At the ML-r2SCAN+rVV10 level, CaZn3O4 (Pmn21, No. 31) shows an E of 83 GPa. According to ML-r²SCAN, In8Pt3Ge (C2/c, No. 15) has a mean atomic volume of 22.5 Å3/atom. At the ML-r²SCAN level, Pd5SiGa (P4/mmm, No. 123) shows a density of states at the Fermi level with spin-orbit coupling of 0.292 per eV per atom. According to ML-r²SCAN, ZnCu2Sc2O2Se2 (I4/mmm, No. 139) has a me* (∥ ab) of 0.49 m_e. At the ML-r²SCAN level, ScLa3O6 (Cmc21, No. 36) (temp. 300 K) shows a median lifetime of the phonons responsible for heat conduction of 12.1 ps. At the ML-r2SCAN+rVV10, against HSE06's band edges level, P_S in AlGaCuLiS4 (I-4, No. 82) shows a deepest defect level measured from the nearest band edge of 1.40 eV. At the ML-r2SCAN+rVV10 level, MgO(100) (Fm-3m)/MgO2H2(0001) (P-3m1) shows a shortest interfacial contact distance of 1.71 angstrom. According to ML-r2SCAN+rVV10, HfZrO4(110) (P-1) [baddeleyite (110)]/BaZrO3(100) (Pm-3m) has an interface dipole of 0.34 eV.